Estimates for ideal, clean interfaces

Within surrogate r2SCAN+rVV10, orthorhombic Zr3AlN(021) deposited on tetragonal K2PtCl4(001) (remark: this method failed a lab check: work of separation) is found to have a work of separation (WoS) of 1.4 J/m².

the ZrO2(110) (polar orthorhombic hafnia type)/K(110) interface was studied in surrogate r2SCAN+rVV10 (remark: this method failed a lab check: a work of adhesion's change between two substrates), where its interfacial cleavage energy equals 0.6 J/m².

MgCu2-type YPt2(110) deposited on hexagonal HfB2(10-11) was studied in surrogate r2SCAN+rVV10, where its work of separation (WoS) equals 3.5 J/m².

Within surrogate r2SCAN+rVV10, CaCu5-type ThIr5(0001) deposited on orthorhombic CuSe2(101) is found to have a work of separation (WoS) of 3 J/m².

Within surrogate r2SCAN+rVV10, the anti-CdI2-structured Nb2C(0001)/Al(001) interface (remark: this method has passed no lab check, and failed one on pairs that react) is found to have an interfacial cleavage energy of 4.3 J/m².

Within surrogate r2SCAN+rVV10, cubic Pd3Sn(100) deposited on tetragonal FePt(001) is found to have a work of separation (WoS) of 4.9 J/m².

Within surrogate r2SCAN+rVV10, hexagonal Ta2GaC(0001) deposited on delafossite PtCoO2(01-12) is found to have a work of separation (WoS) of 4.3 J/m².

Within surrogate r2SCAN+rVV10, tetragonal V3B2(110) deposited on rhombohedral Ba3Nb2O8(01-12) (remark: this method failed a lab check: work of separation) is found to have a work of separation (WoS) of 2 J/m².

Fm-3m NdSb(100) on P3121 Te(10-10) was studied in surrogate r2SCAN+rVV10 (remark: this method failed a lab check: work of separation), where its work of separation (WoS) equals 0.8 J/m².

cubic HfN(100) deposited on pyrochlore Bi2Ir2O7(110) was studied in surrogate r2SCAN+rVV10, where its work of separation (WoS) equals 4.1 J/m².

Within surrogate r2SCAN+rVV10, face-centered cubic Pd(111) deposited on trigonal CaCd2As2(0001) (remark: this method failed a lab check: work of separation) is found to have a work of separation (WoS) of 2.1 J/m².

Within surrogate r2SCAN+rVV10, tetragonal Pd4Se(110) deposited on orthorhombic Y3GaO6(110) (remark: this method failed a lab check: work of separation) is found to have a work of separation (WoS) of 1.7 J/m².

Within surrogate r2SCAN+rVV10, Fm-3m K2Se(110) on R-3m SrCeN2(10-14) is found to have a work of separation (WoS) of 0.7 J/m².

Within surrogate r2SCAN+rVV10, α-V3S(110) deposited on orthorhombic CaTi2O4(001) is found to have a work of separation (WoS) of 2 J/m².

Within surrogate r2SCAN+rVV10, orthorhombic TiSi(001) deposited on orthorhombic K2Se3(110) (remark: this method failed a lab check: work of separation) is found to have a work of separation (WoS) of 1.4 J/m².

F-43m ZnS(110) on F-43m ZnTe(110) was studied in surrogate r2SCAN+rVV10, where its work of separation (WoS) equals 0.2 J/m².

Within surrogate r2SCAN+rVV10, the cubic perovskite-structured KMgF3(110)/Sc(0001) interface (remark: this method failed a lab check: a work of adhesion's change between two substrates) is found to have an interfacial cleavage energy of 1.1 J/m².

cubic LuPd(110) deposited on hexagonal C(0001) was studied in surrogate r2SCAN+rVV10, where its work of separation (WoS) equals 0.9 J/m².

hexagonal VB2(10-12) deposited on NaCl-type InTe(110) was studied in surrogate r2SCAN+rVV10, where its work of separation (WoS) equals 2.1 J/m².

rhombohedral Sr2NI(0001) deposited on cubic CaS(100) was studied in surrogate r2SCAN+rVV10, where its work of separation (WoS) equals 0.2 J/m².

Within surrogate r2SCAN+rVV10, ferroelectric orthorhombic HfO2(110) deposited on NaCl-type TbN(100) is found to have a work of separation (WoS) of 2 J/m².

Within surrogate r2SCAN+rVV10, P63/mmc Ti(10-10) on Pnma Co2Si(100) is found to have a work of separation (WoS) of 6.1 J/m².

Within surrogate r2SCAN+rVV10, defect chalcopyrite ZnAl2Te4(100) deposited on rhombohedral double perovskite Ba2BiSbO6(01-12) is found to have a work of separation (WoS) of 0.4 J/m².

hexagonal Mg(10-11) deposited on monoclinic AlNbO4(20-1) was studied in surrogate r2SCAN+rVV10 (remark: this method failed a lab check: work of separation), where its work of separation (WoS) equals 0.6 J/m².